Estimated by a model fitted to DFT

estimated r2SCAN+rVV10 gives Fm-3m Ir(111) on Pnnm CaCl2(010) (remark: this method failed a lab check: work of separation) a W_sep of 0.71 J/m².
estimated r2SCAN+rVV10 gives YCo5(11-21)/VNi3(101) a W_sep of 4.64 J/m².
estimated r2SCAN+rVV10 gives P63/mmc Ta4AlC3(0001) on Imma MgB7(001) (remark: this method failed a lab check: work of separation) a W_sep of 3.92 J/m².
estimated r2SCAN+rVV10 predicts that SrN2O6(110)/GeSe(001) has a W_sep of 0.19 J/m².
estimated r2SCAN+rVV10 predicts that CuBS2(101)/Rb2TeCl6(100) has a W_sep of 0.32 J/m².
estimated r2SCAN+rVV10 gives Ti3B4(001)/Ru(10-10) a W_sep of 4.77 J/m².
estimated r2SCAN+rVV10 gives Im-3m W(110) on Ia-3 Gd2O3(110) (remark: this method failed a lab check: work of separation) a W_sep of 2.11 J/m².
estimated r2SCAN+rVV10 predicts that ScGe(001)/MgAu(110) has a W_sep of 1.63 J/m².